Machine-learning estimates, not calculations

Mo(110) on a Cu₂O(111) (cuprite structure) substrate
functional: estimated r2SCAN+rVV10
remark: this method failed a lab check: a work of adhesion's change between two substrates
work of separation: 3.01 J/m²

film of tetragonal Mo₃B₂(100) on hexagonal NbSe₂(0001)
functional: estimated r2SCAN+rVV10
work of separation: 2.55 J/m²

film of TaN(101̄1) (P6̄2m) on tetragonal Ba₂Nb₅O₉(001)
functional: estimated r2SCAN+rVV10
work of separation: 1.89 J/m²

film of orthorhombic OsP₂(101) on tetragonal BiOBr(001)
functional: estimated r2SCAN+rVV10
work of separation: 0.25 J/m²

film of hexagonal NiAs(101̄1) on cubic GeTe(100)
functional: estimated r2SCAN+rVV10
remark: this method failed a lab check: work of separation
work of separation: 1.35 J/m²

P4/nmm BaHCl(001) on P-43m Cu3TaTe4(100)
functional: estimated r2SCAN+rVV10
work of separation: 0.44 J/m²

film of cubic YH₂(110) on hexagonal SrAg₅(112̄1)
functional: estimated r2SCAN+rVV10
work of separation: 1.59 J/m²

film of cubic LaSb(100) on sillenite-type Bi₁₂GeO₂₀(100)
functional: estimated r2SCAN+rVV10
remark: this method failed a lab check: work of separation
work of separation: 1.18 J/m²

Fm-3m CoSi2(110) on I4/mcm Nb5Ge3(110)
functional: estimated r2SCAN+rVV10
work of separation: 4.32 J/m²

film of tetragonal NbRu(101) on orthorhombic CaTi₂O₄(021)
functional: estimated r2SCAN+rVV10
work of separation: 3.52 J/m²

Cmcm TiSi2(001) on P63mc CdBr2(0001)
functional: estimated r2SCAN+rVV10
remark: this method failed a lab check: work of separation
work of separation: 0.3 J/m²

film of tetragonal WSi₂(101) on trigonal SrMg₂Sb₂(0001)
functional: estimated r2SCAN+rVV10
remark: this method failed a lab check: work of separation
work of separation: 1.37 J/m²

film of tetragonal MoSi₂(001) on hexagonal Zn(0001)
functional: estimated r2SCAN+rVV10
work of separation: 1.81 J/m²

film of orthorhombic Cr₃C₂(001) on trigonal SrGeTeO₆(112̄0)
functional: estimated r2SCAN+rVV10
remark: this method failed a lab check: work of separation
work of separation: 3.76 J/m²

film of tetragonal Ti₅Se₄(110) on CsCl-type HoRh(100)
functional: estimated r2SCAN+rVV10
work of separation: 2.38 J/m²

film of cubic TmAu(110) on tetragonal Nb₃Si₂(110)
functional: estimated r2SCAN+rVV10
work of separation: 3.34 J/m²

Pnma IrGe(001) on P6/mmm AlB2(0001)
functional: estimated r2SCAN+rVV10
work of separation: 3.27 J/m²

Fm-3m Pt(100) on P-43m Cu3TaSe4(100)
functional: estimated r2SCAN+rVV10
remark: this method failed a lab check: work of separation
work of separation: 1.7 J/m²

film of tetragonal CuGaS₂(101) on loellingite FeAs₂(010)
functional: estimated r2SCAN+rVV10
work of separation: 0.7 J/m²

P4/mmm NbRu(101) on I-42d CuInS2(110)
functional: estimated r2SCAN+rVV10
remark: this method failed a lab check: work of separation
work of separation: 2.6 J/m²

film of L12 TmIn₃(110) on α-W(100)
functional: estimated r2SCAN+rVV10
work of separation: 3.36 J/m²

film of C11b TaNi₂(110) on rhombohedral Sr₂NI(101̄4)
functional: estimated r2SCAN+rVV10
remark: this method failed a lab check: work of separation
work of separation: 1.49 J/m²

Fe(110) on Al-ended AlB2(0001) (aluminium diboride structure)
functional: estimated r2SCAN+rVV10
remark: this method has passed no lab check, and failed one on pairs that react
work of separation: 4.39 J/m²

film of trigonal BaMg₂Bi₂(101̄1) on orthorhombic RuGa₂(111)
functional: estimated r2SCAN+rVV10
work of separation: 1.32 J/m²